A fitted model's guesses for real and hypothetical materials (not first-principles results):

ML-r²SCAN+rVV10 run on Cs2NaCaCl5 [P4/mmm] finished: me* = 0.5 m_e
ML-r²SCAN+U+rVV10 run on Tl6MnBr8 [Fm-3m] finished: me* = 0.4 m_e
ML-r2SCAN meta-GGA run on BaFe2AsSe2F7 [Pnma] finished: me* = 8 m_e
ML-r²SCAN+rVV10 run on Si10H6B2N4F4 [C2/m] finished: me* = 0.9 m_e
ML-r2SCAN meta-GGA run on Cr4MnS7 [Cm] finished: me* = 3 m_e
ML-r²SCAN+rVV10 run on Cs4AlSi4Ag2P3 [I-4] finished: me* = 0.6 m_e
ML-r2SCAN meta-GGA run on RbBi(CO3)2 [P21] finished: me* = 2.5 m_e
ML-r2SCAN meta-GGA run on La14Cu3Pt3O28 [P1] finished: me* = 16 m_e
ML-r2SCAN meta-GGA run on K2HfNi2Sn3TeO14 [R3m] finished: me* = 0.4 m_e
ML-r2SCAN meta-GGA run on AlTiNbO6 [I4] finished: me* = 2.2 m_e
ML-r²SCAN+rVV10 run on KLiAgCl3 [P21/m] finished: me* = 0.6 m_e
ML-r2SCAN meta-GGA run on Na3ThF7 [Cm] finished: me* = 0.7 m_e
ML-r²SCAN+rVV10 run on Cs3Zn2CdSb3 [P63/mmc] finished: me* = 0.20 m_e
ML-r²SCAN+rVV10 run on CsAgZnSe2 [Cmme] finished: me* = 0.4 m_e
ML-r2SCAN meta-GGA run on CoGa2Se4 [I-4] finished: me* = 3 m_e
ML-r2SCAN meta-GGA run on zinc molybdenum oxide [P21/c] finished: me* = 3 m_e
ML-r²SCAN+U run on NbHP2O7 [P21] finished: me* = 4 m_e
ML-r²SCAN+rVV10 run on Sr3Te2Se [P-3m1] finished: me* = 0.4 m_e
ML-r²SCAN+rVV10 run on BaAs2S6 [C2/c] finished: me* = 1.0 m_e
ML-r²SCAN+rVV10 run on Ga3AlSe6 [C2/m] finished: me* = 0.3 m_e
ML-r2SCAN meta-GGA run on Rb2Ag2NpSe4 [P43] finished: me* = 9 m_e
ML-r2SCAN meta-GGA run on MgAgIrF6 [P-31c] finished: me* = 0.6 m_e
ML-r²SCAN+rVV10 run on C6H8N2O2 [P-1] finished: me* = 4 m_e
ML-r2SCAN meta-GGA run on SrMg(TeO3)2 [P31m] finished: me* = 1.3 m_e